{"formula": "interface of In0.25Ga0.75As0.25Sb0.75 with In0.3125Al0.375Ga0.3125As0.5Sb0.5, coherently strained to (001)-oriented GaSb", "xc": "ML-HSE06 with spin–orbit coupling", "remark": "this method failed a lab check", "conduction band offset ΔEc (positive if lower in In0.25Ga0.75As0.25Sb0.75) [eV]": 0.21}
{"formula": "Fe4 O12 Sn1 Ti2 Zr1", "sg": "#147", "case": "paired Ti-on-Zr and Zr-on-Ti antisites, charge: 0", "xc": "ML-r2SCAN meta-GGA", "close anti-site pair energy [eV]": -0.28}
{"formula": "Co1 Si2 (010)", "sg": "#64", "xc": "ML-r2SCAN meta-GGA", "work function φ [eV]": 4.96}
{"formula": "CaY2TiO6", "sg": "Cmcm", "case": "at 300 K", "xc": "ML-r2SCAN meta-GGA", "κ_lat without phonon-isotope scattering [W/m-K]": 5.5}